Provenance: each value below was estimated by a machine-learned model emulating the named method, and none was calculated or measured. Some random noise has been added.

Next is TiN(001) deposited over magnesium at 4.4 atoms per nm² on CrB-structured VB(101) (remark: this method has passed no lab check, and failed one on pairs that react), where surrogate r²SCAN+rVV10 puts the interfacial work of separation at 1.9 J/m^2.
For the binding energy of the complex (neutral defects, positive = bound) for F on O's site next to vanadium on Mg's site in MgO (Fm-3m), the surrogate HSE06 value is 1.1 eV.
With exchange and correlation described by surrogate r2SCAN, the segregation energy for the Rh2Sn/Si(111) heterointerface hosting substitutional zinc on the Si site (remark: an idealized interface) is -1.5 eV.
The surrogate r2SCAN value of the dopant segregation energy (positive if the dopant prefers the semiconductor interior to every interface site) for one zinc atom in place of a host Si atom at the interface of Si(001) with an overlayer of La0.8Si0.2O1.6 (remark: an idealized interface; a learned potential made the glass) is -1.31 eV.
Within surrogate HSE06, the binding energy for neutral pair from neutral constituents (> 0 is attractive) for Be on Ge's site next to interstitial F in zinc-blende SiGe (F-43m, an ordered alloy) comes to 1.6 eV.
Checked the surrogate r2SCAN relaxed separation work (lower of the values for leaving the impurity on the film or on the substrate) for the Au(111)/FeSi-structured CoSi(110) interface with an amount of chromium equivalent to 3/4 ML (remark: not checked against measurements) and got 2.5 J/m^2.
Within surrogate r2SCAN, the relaxed work of separation for a film of NiAl(110) on rock salt-structured HfN(001) with 8.7e14 chlorine atoms per square centimetre at the interface (remark: not checked against measurements) comes to about 0.17 J/m^2.
When one fluorine atom in an interstitial position at the plane of contact between Au and Ge(001) (remark: an idealized interface) is treated with surrogate r2SCAN, the best-site segregation energy (interface minus semiconductor interior) is 0.3 eV.
Modelling silicon containing interstitial sulfur attached to a vacant site bordered by three Be in substitutional positions (remark: all defects neutral) with surrogate HSE06, one finds that the binding energy of the added interstitial is about 6.2 eV.
The predicted segregation energy for sodium at an interstitial site located at the Si(001)/LaGe (relaxed from COD 7222537) boundary (remark: an idealized interface), using surrogate r2SCAN, is -1.3 eV.
